Estimated by a model fitted to DFT

Formula	Symmetry	System	Functional	Result
zircon (ZrSiO4)	-	(P_Zr + K_i) complex	ML-HSE06 hybrid DFT	pair binding energy for P_Zr^{3-} + K_i^{+} -> (P_Zr–K_i)^{2-} (positive means attraction) 2.46 eV
wurtzite gallium mononitride	P63mc	(V_Ga + Li_i) complex	estimated HSE06 hybrid DFT	pair binding energy for V_Ga^{0} + Li_i^{+} -> (V_Ga–Li_i)^{+} (positive means attraction) 1.09 eV